Surrogate-model predictions

According to estimated r2SCAN+rVV10, the Ba2TiO4(001) [P21/c]/Rb2CaH4(001) [I4/mmm] interface has a work of separation of 0.4 J m-2.